# Learned estimates of DFT results for real and hypothetical materials

## trigonal Ti5Ag2Te4Au in P-3m1, #164
ML-r2SCAN results
minimum unscreened plasma frequency: 0.8 eV

## Pt3AgSi5 in P-6m2
ML-r2SCAN results
minimum unscreened plasma frequency: 4.1 eV

## TiRuAs2 in P4/nmm
ML-r2SCAN results
minimum unscreened plasma frequency: 3.0 eV

## rhombohedral HfTi3Si3Rh in R3m, #160
ML-r2SCAN results
minimum unscreened plasma frequency: 2.0 eV

## orthorhombic BaZn5 in Pnma, #62
ML-r2SCAN results
minimum unscreened plasma frequency: 3.0 eV

## rhombohedral Sn8Nb4O3N in R-3m, #166
ML-r2SCAN results
minimum unscreened plasma frequency: 1.9 eV

## Ta3Ru2Pt in Cmmm
ML-r2SCAN results
minimum unscreened plasma frequency: 4.0 eV

## Sr4Pd2Ga3 in C2/m
ML-r2SCAN results
minimum unscreened plasma frequency: 2.3 eV